{"compound": "Co3 Mn7 P9", "space_group": "P6₃mc, No. 186", "method": "ML-r²SCAN", "density of states at the Fermi level [per eV per atom]": 0.345}
{"compound": "Ag1 Mg2 Ta1 Te4", "space_group": "I4̄2m, No. 121", "method": "ML-r2SCAN+rVV10", "density of states at the Fermi level [per eV per atom]": 0.271}